Surrogate-model predictions

hexagonal Mo2GaC(0001) grown on cubic BaSnO3(100) / ML-r2SCAN+rVV10 (remark: this method failed a lab check: work of separation) / work of separation per unit area: 2.9 J/m²
ε-GaSe(0001) grown on rhombohedral Y6WO12(10-11) / ML-r2SCAN+rVV10 / work of separation per unit area: 0.3 J/m²
cubic MgTe2(100) grown on orthorhombic BaBr2(100) / ML-r2SCAN+rVV10 / work of separation per unit area: 0.5 J/m²
CuPd(110) on MgCO3(10−14) (calcite structure) / ML-r2SCAN+rVV10 (remark: this method failed a lab check: a work of adhesion's change between two substrates) / interface separation energy: 0.6 J/m²
perovskite LaRhO3(100) grown on cubic CaF2(110) / ML-r2SCAN+rVV10 / work of separation per unit area: 1.2 J/m²
P4/mmm TaRu(101) on P63mc BeO(10-10) / ML-r2SCAN+rVV10 (remark: this method failed a lab check: work of separation) / work of separation per unit area: 1.6 J/m²
hexagonal Ni3N(0001) grown on FeB-type ZrGe(001) / ML-r2SCAN+rVV10 / work of separation per unit area: 3.4 J/m²
hexagonal Zr5Ge3(10-10) grown on orthorhombic PtO2(010) / ML-r2SCAN+rVV10 (remark: this method failed a lab check: work of separation) / work of separation per unit area: 5.9 J/m²
hexagonal Dy(10-10) grown on cubic YIr2(111) / ML-r2SCAN+rVV10 / work of separation per unit area: 3.6 J/m²
tetragonal Nb4O5(100) grown on cubic Pd3Sn(100) / ML-r2SCAN+rVV10 / work of separation per unit area: 3.4 J/m²
cubic Ti2C(100) grown on cubic TmMg(100) / ML-r2SCAN+rVV10 / work of separation per unit area: 2.4 J/m²
tetragonal W5Si3(110) grown on cubic Si(111) / ML-r2SCAN+rVV10 (remark: this method failed a lab check: work of separation) / work of separation per unit area: 3.5 J/m²
hexagonal PtSb(10-10) grown on tetragonal Fe2B(101) / ML-r2SCAN+rVV10 / work of separation per unit area: 2.1 J/m²
MAX-phase Ti2GaN(0001) grown on cubic AlSb(111)B / ML-r2SCAN+rVV10 (remark: this method failed a lab check: work of separation) / work of separation per unit area: 3.4 J/m²
cubic V3Sn(100) grown on orthorhombic Ca2Ge(001) / ML-r2SCAN+rVV10 (remark: this method failed a lab check: work of separation) / work of separation per unit area: 1.9 J/m²
rhombohedral KYS2(10-14) grown on tetragonal Bi2O2Se(103) / ML-r2SCAN+rVV10 / work of separation per unit area: 1 J/m²